an ML model of the study of a defect (r2SCAN, against HSE06's band edges) predicts that the Sm$_{\mathrm{Ca}}$ defect in Ca$_{3}$CoN$_{3}$ [P1] (remark: further charges may be stable) has a defect formation energy at mid-gap under the most favorable growth conditions of 0.01 eV.